Estimated by a model fitted to DFT

ML-estimated HSE06 predicts that Be(C)–Na(C) in C (Fd-3m) (remark: shallow levels aren't counted) has a (-2/-3) level relative to the valence band maximum of 4.54 eV.
ML-estimated HSE06 predicts that Al(C)–N(C) in 3C-SiC (remark: shallow levels aren't counted) has a (+1/0) level relative to the valence band maximum of 0.93 eV.
estimated HSE06 predicts that Ag(Mo)–Ag(Mo) in 2H-MoS2 (P6_3/mmc) (remark: shallow levels aren't counted) has a (-1/-2) level relative to the valence band maximum of 0.75 eV.
surrogate HSE06 predicts that Sn on Hf's site next to interstitial Be in HfO2 (Pca21) (remark: shallow levels aren't counted) has a (+2/0) level relative to the valence band maximum of 4.05 eV.
estimated HSE06 gives C(O)–Zr(Ge) in quartz-type GeO2 (remark: shallow levels aren't counted) a (+2/+1) level relative to the valence band maximum of 2.35 eV.
ML-predicted HSE06 gives In(Zr)–W(Zr) in monoclinic ZrO2 (P2_1/c) (remark: shallow levels aren't counted) a (+1/0) level relative to the valence band maximum of 3.17 eV.
ML-predicted HSE06 gives C(O)–Y(Zr) in ZrSiO4 (I4_1/amd) (remark: shallow levels aren't counted) a (+5/+3) level relative to the valence band maximum of 1.99 eV.
ML-HSE06 gives Al(Si)–Zr(Si) in beta-Si3N4 (remark: shallow levels aren't counted) a (-2/-3) level relative to the valence band maximum of 5.49 eV.
ML-HSE06 predicts that Ba on Ga's site next to Ga on As's site in zinc-blende GaAs (F-43m) (remark: shallow levels aren't counted) has a (+2/+1) level relative to the valence band maximum of 0.07 eV.
ML-predicted HSE06 gives Ge on Al's site next to interstitial F in theta-Al2O3 (C2/m) (remark: shallow levels aren't counted) a (0/-2) level relative to the valence band maximum of 5.58 eV.
ML-HSE06 predicts that Ta(Zn)–C(i) in zinc-blende ZnS (F-43m) (remark: shallow levels aren't counted) has a (+2/+1) level relative to the valence band maximum of 0.36 eV.
ML-HSE06 predicts that Mn on Hf's site next to S on O's site in HfSiO4 (I41/amd) (remark: shallow levels aren't counted) has a (+4/+3) level relative to the valence band maximum of 0.38 eV.
ML-HSE06 gives C(N)–Mn(Al) in wurtzite AlN (P6_3mc) (remark: shallow levels aren't counted) a (-1/-2) level relative to the valence band maximum of 3.82 eV.
surrogate HSE06 predicts that Bi(Si)–Mn(i) in c-Si (remark: shallow levels aren't counted) has a (+1/0) level relative to the valence band maximum of 0.83 eV.
ML-HSE06 gives Va(In)–Ni(i) in cubic In2O3 (remark: shallow levels aren't counted) a (+1/-1) level relative to the valence band maximum of 1.19 eV.
ML-predicted HSE06 gives interstitial Na next to interstitial vanadium (V, which isn't a vacancy) in alpha-SnO (P4/nmm) (remark: shallow levels aren't counted) a (+3/+2) level relative to the valence band maximum of 0.24 eV.